Machine-learning estimates, not calculations

At the ML-predicted HSE06 level, the nearest-neighbour configuration of La substituting for Hf and As on the O sublattice in monoclinic HfO2 (remark: shallow levels aren't counted) shows a transition level below conduction band (+1/0) of 3.3 eV.
According to ML-estimated HSE06, the nearest-neighbour configuration of substitutional Cl on the N site and Fe substituting for Al in wurtzite AlN (remark: shallow levels aren't counted) has a distance of the 0/-1 level below the conduction band of 0.33 eV.
At the ML-estimated HSE06 level, a complex of Be replacing a Zr atom and a F_O substitution in monoclinic ZrO2 (remark: shallow levels aren't counted) shows a transition level below conduction band (+2/+1) of 4.67 eV.
At the surrogate HSE06 level, a C atom occupying a Si site next to Na at a Si site in beta-Si3N4 (remark: shallow levels aren't counted) shows a transition level below conduction band (0/-1) of 4.46 eV.
At the ML-estimated HSE06 level, a complex of As in place of one Al atom and substitutional Nb on the Al sublattice in θ-Al2O3 (remark: shallow levels aren't counted) shows a transition level below conduction band (+4/+2) of 4.39 eV.